Surrogate-model predictions

Task: estimate the surrogate r2SCAN result for the +4 state of Mn on interstitial sites in Al2O3 (θ-phase).
Answer: kinetic barrier to long-range diffusion 1.63 eV

Task: estimate the ML-estimated HSE06 result for Mo migration by the interstitial mechanism in Ga2O3 (C2/m) (β-phase, charge +6).
Answer: rate-limiting migration barrier 1.99 eV

Task: estimate the estimated r2SCAN result for migration of interstitial titanium in ZrO2 (P21/c) (monoclinic, charge +3).
Answer: migration enthalpy 2.4 eV

Q: What does ML-HSE06 give for Fe on B's site next to P on As's site in zinc-blende BAs?
A: The binding energy (positive if they attract) (between neutral defects) is 0.46 eV.

Task: estimate the surrogate HSE06 result for I interstitial carrying total charge +3 in bulk 2H-WS2.
Answer: kinetic barrier to long-range diffusion 1.37 eV

Task: estimate the ML-predicted HSE06 result for the Co_i-Co_i pair in diamond cubic Si (remark: shallow levels aren't counted).
Answer: transition level above valence band (+2/+1) 0.64 eV

Task: estimate the estimated r2SCAN result for vacancy-assisted C on Ni sites (with V_Ni) in NiSi2 (Fm-3m) (fluorite-type).
Answer: energy barrier for diffusion (excluding formation) 2.63 eV

Task: estimate the ML-HSE06 result for Ca replacing a Mg atom paired with Zn replacing a Mg atom in rock-salt MgO.
Answer: energy released by the reaction Ca_Mg(0) + Zn_Mg(-1) → Ca_Mg–Zn_Mg(-1) 0.13 eV

Task: estimate the ML-estimated HSE06 result for the Ag_Hf-Ag_Hf complex in HfZrO4 (Pc) (an ordered alloy).
Answer: binding energy of the neutral pair 0.91 eV

Q: What does estimated HSE06 give for the 0 state of Co on interstitial sites in TiO2 (rutile)?
A: The migration barrier is 0.56 eV.

Q: What does ML-predicted HSE06 give for a nearest-neighbor pair of substitutional Ti on the Hf sublattice and a Se_O substitution in monoclinic HfO2?
A: The binding energy with pair and constituents neutral is 0.75 eV.

Task: estimate the ML-estimated HSE06 result for Sn on the B sublattice paired with the Cu-on-B substitution at nearest-neighbour distance in h-BN (P63/mmc).
Answer: defect-pair binding energy for Cu_B(-2) + Sn_B(+1) → Cu_B–Sn_B(-1) 2.13 eV

Q: What does surrogate r2SCAN give for P_int in charge state +5 in Cu2O (Pn-3m) (cuprite)?
A: The migration energy is 1.35 eV.

Task: estimate the ML-HSE06 result for an interstitial K atom directly beside interstitial Na in zinc-blende ZnS.
Answer: charge-neutral pair binding energy 1.03 eV

Q: What does ML-predicted HSE06 give for K at a Ga site next to Li on the Ga site in zinc-blende GaP (F-43m) (remark: shallow levels aren't counted)?
A: The ε(-3/-4) above the valence band maximum is 1.88 eV.

Q: What does ML-predicted HSE06 give for Ti on the Hf sublattice next to Mg at a site normally held by Si in HfSiO4 (I41/amd) (remark: shallow levels aren't counted)?
A: The transition level for 0/-1 relative to the VBM is 1.5 eV.

Task: estimate the estimated HSE06 result for substitutional S on the C site adjacent to substitutional S on the C site in 3C-SiC (F-43m) (remark: shallow levels aren't counted).
Answer: transition level above valence band (+3/+2) 1.8 eV

Q: What does ML-predicted HSE06 give for an arsenic atom occupying an indium site paired with a fluorine interstitial in ZB InP?
A: The neutral complex dissociation energy is 1.19 eV.

Task: estimate the estimated HSE06 result for the nearest-neighbour pair of one K atom in an interstitial position and the Na-on-Si substitution in α-quartz SiO2 (P3221) (remark: shallow levels aren't counted).
Answer: 0/-1 ionization level above the VBM 2.7 eV

Task: estimate the ML-predicted r2SCAN result for Ga on interstitial sites, q = +3 in LiTaO3 (R3c) (rhombohedral).
Answer: energy barrier for diffusion (excluding formation) 1.89 eV

Q: What does estimated HSE06 give for a complex of substitutional strontium on the gallium sublattice and a Fe_i interstitial in wurtzite GaN (P63mc)?
A: The complex binding energy for total charge +1 is 1.44 eV.

Task: estimate the ML-predicted HSE06 result for C on Ga's site next to La on Ga's site in zinc-blende GaAs (remark: shallow levels aren't counted).
Answer: (+1/0) level measured from the valence band maximum 1.22 eV

Task: estimate the surrogate r2SCAN result for vacancy-mediated Sn diffusion in TaN (P-6m2) (WC-type, on Ta's site, paired with a vacancy of Ta).
Answer: migration barrier 3.62 eV

Q: What does ML-predicted HSE06 give for Si on Ga's site next to a vacancy of O in InGaZnO4 (P2/m) (an ordered alloy)?
A: The binding energy with pair and constituents neutral is -0.43 eV.